Estimates from a network trained on simulations for possibly hypothetical materials (not calculations)

At the ML-r²SCAN level, Pb4OsTe (space group C2/c) shows an estimated band gap of 0.00 eV.

At the ML-r2SCAN+rVV10 level, melt-quenched amorphous K8Se83Te9 (remark: a learned potential made the glass) shows a density of 4.43 g/cm³.

According to ML-r²SCAN, YGa2 on top of 3C-SiC(110) has an interface energy of 2.07 J/m².

At the ML-r²SCAN level, FPtGa2 (space group Cmcm) shows a phonon-limited resistivity at 300 K of 26.1 μΩ cm.

At the ML-HSE06 level, HfSn7O16(100) surface (space group Immm) (from the bulk band edges) shows an ionization energy of 8.97 eV.

According to ML-r2SCAN+rVV10 with HSE06 band edges, a Cl-on-S substitution (Cl_S) in MoSeS (space group R3m) (remark: further charges may be stable) has a transition level above valence band (+1/0) of 0.98 eV.

According to ML-r2SCAN+D4, CaMnHf2Se6 (space group C2) has a formation energy of -1.55 eV/atom.

According to ML-r2SCAN with HSE06 band edges, NiSi on top of AlN(0001) (remark: this method failed a lab check) has an electron barrier of 2.67 eV.

According to ML-DD-RSH-CAM, an O-site vacancy (V_O) in NiHfSi3O9 (space group P-6c2) (remark: further charges may be stable) has a transition level above valence band (0/-1) of 7.50 eV.

According to ML-r2SCAN+U, Li4Fe3CrO8 (space group C222) has an estimated band gap of 1.90 eV.

At the ML-r2SCAN+rVV10 level, C3H9Al3Cl9N3Si3 (space group R3c) shows a mean electron effective mass of 0.61 m_e.

According to ML-r²SCAN, CaMg5Sn6 (space group Immm) has a bulk modulus of 47.6 GPa.

At the ML-r2SCAN+rVV10 level, SnS monolayer contacted by Re(10-10) shows a unrelaxed work of separation of 3.11 J/m².

At the ML-r²SCAN level, a neutral Mg-site vacancy (V_Mg) in Mg2Y3 (space group P-4c2) (μ_Mg at the Mg-rich limit) shows a formation energy of 1.32 eV.

According to ML-r2SCAN+rVV10 with HSE06 band edges, HoN(100) [Fm-3m] on AlInAs2(100) [P-4m2] [zincblende (110)] (remark: 4f levels left out) has a valence offset (film less substrate) of -0.38 eV.

According to ML-r2SCAN+rVV10 with HSE06 band edges, a HoMg(100) [Pm-3m] contact to SrCaSi(001) [Pnma] (remark: this method failed a lab check; 4f levels left out) has an electron barrier of 0.24 eV.

According to ML-r2SCAN+rVV10 with HSE06 band edges, a Na(110) [Im-3m] contact to PrCuS2(001) [P2_1/c] (remark: this method failed a lab check; 4f levels left out) has an electron barrier of 0.29 eV.

According to ML-HSE06, SrTi2O5 (space group Pmmn) has an electronic permittivity of 3.80.

At the ML-r²SCAN level, a dilute Y impurity in Au (space group Fm-3m) shows a heat of solution from its element of -2.72 eV.

According to ML-r²SCAN, a neutral Ru vacancy in Y5Ru2O12 (space group C2/m) (Ru-rich) has a formation energy of 5.95 eV.

According to ML-HSE06 + SOC, the junction between In0.75Ga0.25As0.625P0.375 and Al0.125In0.875P grown on InP(001) (remark: this method failed a lab check) has a hole barrier from the first layer into the second of 0.35 eV.

At the ML-r2SCAN+rVV10 level, the AgAlTe2(101) [I-42d]/CuAl2(211) [I4/mcm] interface (remark: this method failed a lab check) shows a work of separation of 1.12 J/m².

At the ML-r2SCAN+rVV10 level, MgCdS2 (space group P4_12_12) shows a shear modulus of 14.8 GPa.

At the ML-r²SCAN level, TiH (space group Cccm) shows a formation energy of -0.41 eV/atom.

According to ML-DD-RSH-CAM, a Ni-on-Sn substitution (Ni_Sn) in Ag2ZnSnS4 (space group I-42m) (remark: further charges may be stable) has a transition level above valence band (0/-1) of 0.49 eV.

At the ML-r²SCAN level, Y10Al11CoAg2 (space group P4mm) shows a bulk modulus of 71 GPa.

According to ML-r2SCAN+rVV10, melt-quenched amorphous Sn0.71Te0.29O2 (remark: a learned potential made the glass) has a Young's modulus of 94 GPa.

At the ML-r²SCAN level, Sr6Cr2N6H (space group R-3) shows an estimated band gap of 0.00 eV.

According to ML-r²SCAN, ZrCoNi (space group Imma) has an estimated band gap of 0.00 eV.

At the ML-r²SCAN level, amorphous Co58Cr35B7 (remark: a learned potential made the glass) shows a density of 7.82 g/cm³.

At the ML-r²SCAN level, amorphous SiO2/HfO2 with an oxide layer of 50% La and 50% Sn (remark: a learned potential made the glass; this method failed a lab check; the HfO2 is largely crystalline) shows a threshold shift of -0.366 V.

According to ML-r2SCAN with HSE06 band edges, RhAs on top of SiGe(110) (remark: this method failed a lab check) has an electron barrier of 0.76 eV.